Read every value below as a machine-learned estimate of what the stated method would give, not as a calculation or measurement. Some random noise has been added.

Going by ML-HSE06 hybrid DFT, the complex binding energy (energy released on pairing) for neutral defects for a defect pair of a Pt atom occupying a Zr lattice site and a Pt atom occupying a Hf lattice site (Pt_Zr–Pt_Hf) in ordered Hf0.5Zr0.5O2 (Pc, alloy with ordered site occupancy) should be 1.40 eV.
Question: For a H interstitial complexed with an Ag interstitial in zinc blende Si0.5Ge0.5 (ordered alloy), what is the binding energy of the complex (neutral pair from neutral constituents, > 0 is attractive) in ML-HSE06 hybrid DFT? Answer: 1.0 eV.
In this work, the relaxed film-substrate work of separation for the La(111)/PdSi(011) (MnP structure) interface after the addition of P at a coverage of 1.00 ML (remark: not checked against measurements) at the ML-r2SCAN meta-GGA level is 1.22 J/m2.
Within ML-HSE06 hybrid DFT, the vacancy-dopant cluster binding energy (amount by which the neutral cluster lies below all its isolated neutral parts) for a monovacancy with two N and two Si substituted in its first shell in Ge comes to 3.3 eV.
In the case of a pair made of Zr at the Ti position and Al in an interstitial position in anatase titania, the binding energy E_b (neutral defects, > 0 is attractive) from ML-HSE06 hybrid DFT is 1.0 eV.
[ML-r2SCAN meta-GGA] The interface segregation energy for an interface between Lu5Si3 and Si(100) containing one Al atom in place of a host Si atom (remark: an idealized interface) is -1.3 eV.
ML-r2SCAN meta-GGA | the Ir(111)/VN(001) (rock salt structure) boundary decorated with 0.57 ML of Cl (remark: not checked against measurements) | work of adhesion (energy per area to part the interface into relaxed surfaces, leaving the impurity where the energy is lower) | 0.6 J/m2
Using ML-HSE06 hybrid DFT, we find that the E_bind (neutral defects, energy released on pairing) for a vacancy of S next to H on S's site in zinc-blende ZnS (F-43m) is 2.7 eV.
The ML-HSE06 hybrid DFT number for the Eb (energy cost of separating the pair) for neutral defects of Sb on N's site next to interstitial Al in beta-Si3N4 (P63/m) is 0.15 eV.
Evaluating the association energy (energy released on pairing) for neutral pair from neutral constituents for Pt_Ge–Cr_i in α-Ge with ML-HSE06 hybrid DFT gives 1.60 eV.
We report the ML-r2SCAN meta-GGA work of separation for the Pt(001)/PtCoO2(01-12) (delafossite structure) interface after the addition of F at a dose of 2.9e14 cm^-2 (remark: not checked against measurements) as 1.0 J/m2.
This section concerns an interface between ScNiSi (relaxed from COD 1523283) and Si(100) containing substitutional Te on the Si site (remark: an idealized interface), whose interfacial segregation energy (energy at the preferred interface site, taking the semiconductor interior as zero) in ML-r2SCAN meta-GGA is -1.5 eV.
As for Ge at the Al position paired with a Hf interstitial defect in zinc blende AlAs (#216), the Eb for neutral pair from neutral constituents (positive if bound) with ML-HSE06 hybrid DFT comes out at about 0.3 eV.
For the binding energy (positive if they attract) (between neutral defects) of a complex of As incorporated on the Zn sublattice and Au in an interstitial position (As<sub>Zn</sub>–Au<sub>i</sub>) in wurtzite ZnO (P6<sub>3</sub>mc), ML-HSE06 hybrid DFT yields 1.5 eV.
